Surrogate-model predictions

With surrogate HSE06, we obtain for a complex of Ti at a Hf site and a Cu atom at an interstitial site in polar orthorhombic HfO2 a charge-conserving binding energy for Ti_Hf(-2) + Cu_i(-1) → Ti_Hf–Cu_i(-3) of 0.23 eV.
Calculations on the -1 state of interstitial P atoms in SiC (3C) with surrogate r2SCAN yield a migration energy of 1.61 eV.